Estimated by a model fitted to DFT

1. Pm-3m YMg(100) on Pm-3m LaSn3(100): ML-predicted r2SCAN+rVV10 interfacial work of separation 2.37 J/m²
2. Fm-3m NiSi2(111) on I4/mcm Fe2B(101): ML-predicted r2SCAN+rVV10 interfacial work of separation 3.73 J/m²
3. bcc Mo(110)/ilmenite-type CaSnO3(01-12): ML-predicted r2SCAN+rVV10 (remark: this method failed a lab check: work of separation) interfacial work of separation 2.24 J/m²
4. cubic MgAu(110)/tetragonal ZnSnP2(110): ML-predicted r2SCAN+rVV10 (remark: this method failed a lab check: work of separation) interfacial work of separation 1.4 J/m²
5. C2/m NbSb2(20-1) on P-421c Pd4Se(001): ML-predicted r2SCAN+rVV10 interfacial work of separation 2.83 J/m²
6. marcasite-type CuSe2(010)/tetragonal Ni3P(100): ML-predicted r2SCAN+rVV10 interfacial work of separation 1.81 J/m²
7. Pm-3m SrHg(110) on P-3m1 SrMg2As2(0001): ML-predicted r2SCAN+rVV10 (remark: this method failed a lab check: work of separation) interfacial work of separation 0.94 J/m²
8. delafossite PtCoO2(0001)/hexagonal WSe2(0001): ML-predicted r2SCAN+rVV10 (remark: this method failed a lab check: work of separation) interfacial work of separation 2.17 J/m²
9. orthorhombic ZnSiN2(010)/orthorhombic Cd2GeAs4(001): ML-predicted r2SCAN+rVV10 interfacial work of separation 0.86 J/m²
10. Fm-3m ScS(100) on Fd-3m LaNi2(100): ML-predicted r2SCAN+rVV10 interfacial work of separation 1.78 J/m²
11. P63/mmc K3Bi(0001) on Fm-3m Rb2TeCl6(111): ML-predicted r2SCAN+rVV10 interfacial work of separation 0.34 J/m²
12. body-centered tetragonal In(110)/cubic NiAl(110): ML-predicted r2SCAN+rVV10 interfacial work of separation 1.88 J/m²